# Approximate values from a learned model for materials that may not exist (not calculations)

ML-r2SCAN+rVV10 run on Sc6Co3Se8S4 [P-3c1], at 300 K finished: κ_L (isotopically pure) = 2.29 W/(m·K)
ML-r2SCAN+rVV10 run on Ba3Sb2 [Pnma], at 300 K finished: κ_L (isotopically pure) = 0.82 W/(m·K)
ML-DFT (r2SCAN) run on monoclinic LaYTi2O7 (lanthanum yttrium titanium oxide) [Cm], temperature: 300 finished: average LTC at 300 K excluding isotope scattering, from r2SCAN Boltzmann transport calculations = 2.23 W/(m·K)
ML-DFT (r2SCAN) run on monoclinic SrZn15S16 (strontium zinc sulfide) [P21], at 300 K finished: κ_L (isotopically pure) = 7.3 W/(m·K)
ML-DFT (r2SCAN) run on RbPbF3 [Amm2] finished: average LTC at 300 K excluding isotope scattering, from r2SCAN Boltzmann transport calculations = 0.95 W/(m·K)
ML-DFT (r2SCAN) run on orthorhombic Bi3CrS6 (bismuth chromium sulfide) [Pnnm], at 300 K finished: κ_L (isotopically pure) = 1.44 W/(m·K)
ML-DFT (r2SCAN) run on monoclinic BaScO(AsO4) [C2/c], at 300 K finished: κ_L (isotopically pure) = 2.86 W/(m·K)
ML-r2SCAN+rVV10 run on monoclinic SrMn2TeS2O3 [P21/m], at 300 K finished: κ_L (isotopically pure) = 1.73 W/(m·K)
ML-DFT (r2SCAN) run on trigonal gallium vanadate [P3121], at 300 K finished: κ_L (isotopically pure) = 2.02 W/(m·K)
ML-DFT (r2SCAN) run on triclinic Cs4AsS5 [P-1], at 300 K finished: κ_L (isotopically pure) = 0.318 W/(m·K)
ML-DFT (r2SCAN) run on hexagonal C9H21O4P [P63] finished: average LTC at 300 K excluding isotope scattering, from r2SCAN Boltzmann transport calculations = 1.32 W/(m·K)
ML-r2SCAN+rVV10 run on orthorhombic CaBeS2 (calcium beryllium sulfide) [Pna21], temperature: 300 finished: average LTC at 300 K excluding isotope scattering, from r2SCAN Boltzmann transport calculations = 3.8 W/(m·K)